Co₅CuSe₈ (F4̄3m, no. 216) was studied in ML-r²SCAN, where its estimated energy band gap equals 0.00 eV.
Within ML-r2SCAN+rVV10 with HSE06 band edges, the orthorhombic MgSiN₂(010)/rhombohedral InF₃(101̄4) interface is found to have a VBO (MgSiN₂ − InF₃) of 3.60 eV.
amorphous SiO₂ with a Mn₃Tc metal gate was studied in ML-r²SCAN (remark: a learned potential made the glass; this method failed a lab check), where its metal gate effective work function equals 4.20 eV.
Within ML-r2SCAN+U, with HSE06's ε∞, FeYO3 (R3c) is found to have a total (electronic + ionic) dielectric constant of 21.3.
Ni₅Si₂SnTa (I4/mmm, no. 139) was studied in ML-r²SCAN, where its bulk resistivity at room temperature equals 32.5 uOhm cm.
AuCu₂Sc₃ (P4/mmm, no. 123) was studied in ML-r²SCAN, where its plasma energy ħω_p equals 5.14 eV.
B₂Mo₂Y (P4/mbm, no. 127) was studied in ML-r²SCAN, where its modulus of rigidity equals 140 GPa.
Within ML-r²SCAN, Cu₂InSn (Amm2, no. 38) is found to have a plasma energy ħω_p of 7.88 eV.
SnGeS glass (atomic ratio Sn:Ge:S = 59:8:33) was studied in ML-r²SCAN (remark: a learned potential made the glass), where its static k value equals 31.8.
A zinc vacancy (Vac(Zn)) in Ag₂BaO₈V₂Zn (P3̄, no. 147) was studied in ML-r2SCAN with HSE06 band edges (remark: further charges may be stable), where its (0/+1) donor level above the valence band equals 0.76 eV.
Within ML-r2SCAN, quasi-harmonic to first order, palladosilicide (dipalladium silicide) is found to have an αV/3 at 300 K (r2SCAN) of 13.3 ppm/K.
Within ML-r²SCAN, the (010) surface of Ni6IrAg5 (Cmmm) is found to have a specific surface energy of 1.15 J/m^2.
Within ML-r2SCAN with HSE06 band edges, Zr₃Cu₄Si₂ on 3C-SiC(110) (remark: this method failed a lab check) is found to have an Ec − EF at the interface of 0.42 eV.
Ca2Mg(CO3)3 (Cc) was studied in ML-r²SCAN, where its ε∞ (r2SCAN) equals 2.64.
Within ML-r2SCAN+rVV10, a film of orthorhombic YGe(001) on trigonal Mg₃Nb₆O₁₁(011̄2) (remark: this method failed a lab check) is found to have an ideal work of separation (W_sep) of 1.78 J/m^2.
Na3Sc2Zn4IrO11 (R-3m) was studied in ML-r²SCAN, where its total (electronic + ionic) dielectric constant equals 15.7.
Within ML-r2SCAN+rVV10, Be₂Li₁₄Mg₃P₁₁Y₃ (P1, no. 1) (evaluated at temperature T = 300 K) is found to have a κ_lat without phonon-isotope scattering of 2.72 W/(m K).
amorphous Hf82Zr18 oxynitride with 52% N was studied in ML-r2SCAN+rVV10 (remark: a learned potential made the glass), where its volumetric mass density equals 9.31 g/cm^3.
β-Al1.25In0.5Ga0.25O3/β-Al0.5In0.25Ga1.25O3 on β-In0.25Ga1.75O3(001) was studied in an ML model of a dielectric-dependent hybrid + spin-orbit coupling (remark: this method failed a lab check), where its VBO (β-Al₁.₂₅In₀.₅Ga₀.₂₅O₃ − β-Al₀.₅In₀.₂₅Ga₁.₂₅O₃) equals -0.24 eV.
CrMo₃Nb₈O₃₂ (P1, no. 1) was studied in ML-r²SCAN, where its estimated energy band gap equals 1.94 eV.
Within ML-r2SCAN+rVV10, PH37C24O6 (Fdd2) is found to have an effective mass of holes of 16.4 m0.
Within ML-r2SCAN+rVV10, amorphous Si45P36Ge19 oxide (remark: a learned potential made the glass) is found to have a formation energy per atom of -2.47 eV atom⁻¹.
Na6MnCaFe4(SbO4)6 (R-3) was studied in ML-r2SCAN+U (remark: without LO-TO splitting), where its ω_max(Γ) equals 722 1/cm.
amorphous Co69P31 was studied in ML-r²SCAN (remark: a learned potential made the glass; the modulus is about 15% above a fully relaxed glass's), where its modulus of elasticity in tension equals 178 GPa.